# Output of a DFT surrogate for known or invented materials

* β-AlGa₀.₇₅In₀.₂₅O₃/β-Ga₂O₃ heterojunction (substrate: β-Al₁.₂₅In₀.₅Ga₀.₂₅O₃(2̄01)): an ML model of a dielectric-dependent hybrid with spin–orbit coupling (remark: this method failed a lab check) ΔEv (β-AlIn₀.₂₅Ga₀.₇₅O₃ relative to β-Ga₂O₃) -0.07 eV
* NaNbO3/Ba0.5Ca0.5HfO3 on SrTiO3(001): an ML model of a dielectric-dependent hybrid with spin–orbit coupling (remark: this method failed a lab check) ΔEv (NaNbO₃ relative to Ba₀.₅Ca₀.₅HfO₃) 0.21 eV
* SrSn0.25Ti0.75O3/KTaO3 on KTaO3(001): an ML model of a dielectric-dependent hybrid with spin–orbit coupling (remark: this method failed a lab check) ΔEv (SrSn₀.₂₅Ti₀.₇₅O₃ relative to KTaO₃) 0.17 eV
* β-Ga₁.₇₅Al₀.₂₅O₃/β-Al₀.₇₅In₀.₅Ga₀.₇₅O₃ heterojunction (substrate: β-AlGaO₃(010)): an ML model of a dielectric-dependent hybrid with spin–orbit coupling (remark: this method failed a lab check) ΔEv (β-Al₀.₂₅Ga₁.₇₅O₃ relative to β-Al₀.₇₅In₀.₅Ga₀.₇₅O₃) -0.08 eV
* β-Al0.5Ga1.5O3/β-Al1.25In0.25Ga0.5O3 on β-In0.25Ga1.75O3(−201): an ML model of a dielectric-dependent hybrid with spin–orbit coupling (remark: this method failed a lab check) ΔEv (β-Al₀.₅Ga₁.₅O₃ relative to β-Al₁.₂₅In₀.₂₅Ga₀.₅O₃) 0.16 eV
* β-Al₀.₅In₀.₂₅Ga₁.₂₅O₃/β-AlGaO₃ heterojunction (substrate: β-Al₀.₇₅Ga₁.₂₅O₃(2̄01)): an ML model of a dielectric-dependent hybrid with spin–orbit coupling (remark: this method failed a lab check) ΔEv (β-Al₀.₅In₀.₂₅Ga₁.₂₅O₃ relative to β-AlGaO₃) 0.42 eV
* β-In₀.₅Al₁.₅O₃/β-Al₁.₂₅In₀.₂₅Ga₀.₅O₃ heterojunction (substrate: β-Al₀.₂₅Ga₁.₇₅O₃(010)): an ML model of a dielectric-dependent hybrid with spin–orbit coupling (remark: this method failed a lab check) ΔEv (β-Al₁.₅In₀.₅O₃ relative to β-Al₁.₂₅In₀.₂₅Ga₀.₅O₃) -0.09 eV
* LaGaO₃/SrZrO₃ heterojunction (substrate: LaGaO₃(001)): an ML model of a dielectric-dependent hybrid with spin–orbit coupling (remark: this method failed a lab check) ΔEv (LaGaO₃ relative to SrZrO₃) 0.35 eV